## Ca2Mg16Al [R3m]
ML-r2SCAN results
formation energy from the elements: -0.03 eV/atom

## Bi₆Te₂Ir₃Pd₃Br₃₅ [Cm]
ML-r2SCAN+rVV10 results
formation energy from the elements: -0.56 eV/atom

## Ge₁₅H₁₁FO [P1̄]
ML-r2SCAN+rVV10 results
formation energy from the elements: -0.16 eV/atom

## Ni6Zn5Ge [Cmmm]
ML-r2SCAN results
formation energy from the elements: -0.25 eV/atom